Task: estimate the ML-DFT (r2SCAN) result for amorphous Y37Al32Ta22Si9 oxide (remark: a learned potential made the glass).
Answer: predicted electronic band gap taking tail states into account 4.12 eV

Q: What does ML-r²SCAN+rVV10 give for glassy Ge0.32Sb0.32Se0.23Te0.13 (remark: a learned potential made the glass)?
A: The ΔE_f is 0.01 eV per atom.

Task: estimate the ML-DFT (r2SCAN) result for the (313) surface of BAl2N3 (Cm).
Answer: surface energy per unit area 1.83 J m-2

Q: What does ML-r²SCAN with HSE06 band edges give for a CoSi contact on InP (110) (remark: this method failed a lab check)?
A: The Schottky barrier height for electrons is 0.26 eV.

Q: What does ML-r²SCAN+rVV10 give for ordered Cd0.5Zn0.5Se (Pmc21) (remark: without LO-TO splitting)?
A: The highest Γ-point phonon frequency is 222 1/cm.

Q: What does ML-r²SCAN with HSE06's shift give for amorphous Ge58Ti13Se29 (remark: a learned potential made the glass; this method failed a lab check)?
A: The predicted Tauc gap energy E_T is 0.90 eV.

Q: What does ML-hybrid DFT (HSE06) give for the (011) surface of Hg2CdS3 (Cmc21) (from the bulk band edges)?
A: The ionization potential (IP) is 6.26 eV.

Task: estimate the ML-DFT (r2SCAN) result for GeAs2O7 (C2/c).
Answer: conduction-band effective mass 0.41 m0

Q: What does ML-DFT (r2SCAN) give for Cu2CdZrTeSe3 (P21/m)?
A: The total (electronic + ionic) dielectric constant is 15.5.

Task: estimate the ML-DFT (r2SCAN) result for YZrP2 (R-3m).
Answer: formation energy -1.69 eV per atom

Task: estimate the ML-r²SCAN+rVV10 with HSE06 band edges result for Pmmn Cu3Ge(001) on Fd-3m Ge(110), fit 2 (remark: this method failed a lab check).
Answer: Schottky barrier height for electrons 0.68 eV

Q: What does ML-r²SCAN+rVV10 give for BaGaAlSe4 (P4/nbm)?
A: The m_h* is 1.03 m0.

Task: estimate the ML-DFT (PBEsol) result for the (100) surface of potassium dimolybdate (P-1).
Answer: ionization potential (IP) 6.36 eV

Q: What does ML-DFT (r2SCAN) give for BaGeO2 (R-3m)?
A: The ion-clamped dielectric constant is 4.47.

Task: estimate the ML model of a dielectric-dependent hybrid + SOC result for the interface of YScO3 with NaSbO3, pseudomorphic on PbTiO3(001) (remark: this method failed a lab check).
Answer: CBO (NaSbO3 relative to YScO3) -4.04 eV

Task: estimate the ML-r²SCAN+rVV10 with HSE06 band edges result for the TbNiSb (110)/ScO2 (101) (P42/nmc) heterojunction (remark: 4f levels left out).
Answer: VBO (TbNiSb relative to ScO2) 3.14 eV